Machine-learning estimates, not calculations

Calculations on the tetragonal TaP(001)/tetragonal Nb21S8(100) interface with estimated r2SCAN+rVV10 yield a work of separation W_sep of 4.49 J m⁻².
With estimated r2SCAN+rVV10, we obtain for the cubic YB12(110)/tetragonal Pd4S(100) interface a work of separation W_sep of 3.62 J m⁻².
Calculations on the cubic LaB6(111)/high-temperature hexagonal BaAl2O4(0001) interface with estimated r2SCAN+rVV10 (remark: this method failed a lab check: work of separation) yield a work of separation W_sep of 1.2 J m⁻².
Calculations on the L12 ScRh3(100)/rhombohedral Ni3Se2(10-11) interface with estimated r2SCAN+rVV10 yield a work of separation W_sep of 2.62 J m⁻².
Calculations on the interface between Ag(111) and LiYF4(112) with estimated r2SCAN+rVV10 (remark: this method failed a lab check: a work of adhesion's change between two substrates) yield a work of separation W_sep of 0.37 J m⁻².
Calculations on the high-temperature BaGeO3(001)/orthorhombic PtF4(010) interface with estimated r2SCAN+rVV10 yield a work of separation W_sep of 1.26 J m⁻².
With estimated r2SCAN+rVV10, we obtain for the orthorhombic Na2PtO2(001)/tetragonal BaTe3(100) interface a work of separation W_sep of 0.37 J m⁻².
With estimated r2SCAN+rVV10, we obtain for the cubic AcH2(110)/chalcopyrite MgGeP2(100) interface (remark: this method failed a lab check: work of separation) a work of separation W_sep of 1.82 J m⁻².
Calculations on the α-CaF2(111)/cubic PbTe(100) interface with estimated r2SCAN+rVV10 yield a work of separation W_sep of 0.28 J m⁻².
Calculations on Pm-3n V3Sb(110) on Fd-3m ZnAl2S4(100) with estimated r2SCAN+rVV10 (remark: this method failed a lab check: work of separation) yield a work of separation W_sep of 3.27 J m⁻².
Calculations on the D03-ordered Fe3Al(111)/orthorhombic Pt2Ge3(100) interface with estimated r2SCAN+rVV10 yield a work of separation W_sep of 3.8 J m⁻².
With estimated r2SCAN+rVV10, we obtain for the rhombohedral SrZrN2(10-14)/cubic Rb2TeCl6(110) interface a work of separation W_sep of 0.74 J m⁻².
Calculations on P4/nmm ZrSiS(001) on Fm-3m YH2(111) with estimated r2SCAN+rVV10 yield a work of separation W_sep of 1.24 J m⁻².
Calculations on the hexagonal SrPd5(11-21)/face-centered cubic Pt(110) interface with estimated r2SCAN+rVV10 yield a work of separation W_sep of 3.49 J m⁻².
With estimated r2SCAN+rVV10, we obtain for the CsCl-type TbMg(110)/tetragonal Ba4Sb2O(101) interface (remark: this method failed a lab check: work of separation) a work of separation W_sep of 0.87 J m⁻².
With estimated r2SCAN+rVV10, we obtain for the cubic PbTiO3(110)/cubic ZnS(110) interface a work of separation W_sep of 1.33 J m⁻².
With estimated r2SCAN+rVV10, we obtain for the cubic LaRh2(110)/rhombohedral RbLaSe2(10-14) interface (remark: this method failed a lab check: work of separation) a work of separation W_sep of 1.24 J m⁻².
With estimated r2SCAN+rVV10, we obtain for P63/mmc Pt2B(0001) on P42/nmc HfO2(001) (remark: this method failed a lab check: work of separation) a work of separation W_sep of 1.38 J m⁻².
Calculations on the tetragonal FePt(101)/α-V3S(110) interface with estimated r2SCAN+rVV10 yield a work of separation W_sep of 3.66 J m⁻².
Calculations on the orthorhombic Hf3AlN(001)/tetragonal TiSb2(110) interface with estimated r2SCAN+rVV10 yield a work of separation W_sep of 2.2 J m⁻².
Calculations on Fm-3m Rh(111) on Pnma YCuS2(001) with estimated r2SCAN+rVV10 (remark: this method failed a lab check: work of separation) yield a work of separation W_sep of 1.08 J m⁻².
With estimated r2SCAN+rVV10, we obtain for C2/m Ni3Sn4(001) on P63/mmc Ti(10-11) a work of separation W_sep of 3.71 J m⁻².
Calculations on the δ-TaNi3(010)/D0a Cu3Al(100) interface with estimated r2SCAN+rVV10 yield a work of separation W_sep of 3.99 J m⁻².
Calculations on the D03-ordered Fe3Al(111)/tetragonal AgYTe2(101) interface with estimated r2SCAN+rVV10 (remark: this method failed a lab check: work of separation) yield a work of separation W_sep of 1.46 J m⁻².